ML-r²SCAN gives hexagonal Au$_{3}$Co$_{2}$Hf$_{3}$ [P-62m, No. 189] an E$_{form}$ of -0.4 eV atom⁻¹.